ML-RPBE predicts that the (110) surface plane of C3 Sn1 Sr2 (No. 12) has a RPBE adsorption energy of OH of -1.06 eV.

ML-DFT-r2SCAN gives the (100) surface plane of Bi1 Cu1 Te2 (No. 62) a r2SCAN-calculated oxygen adsorption energy ΔE_O of 1.52 eV.

ML-RPBE predicts that the (201) surface plane of Ba3 Ca1 Sr2 (No. 65) has a RPBE adsorption energy of CH3 of 0.41 eV.

ML-DFT-r2SCAN gives the (101) surface plane of Ga1 Sc5 Te5 (No. 12) a CO adsorption energy (r2SCAN) of -1.07 eV.